TaNiAl (110) surface in F-43m, from the bulk band edges; ML-HSE06 hybrid DFT; ionization energy: 4.80 eV
BiZnO(SeO4) in P-1, (011) surface, from the bulk band edges; ML-HSE06 hybrid DFT; ionization energy: 7.36 eV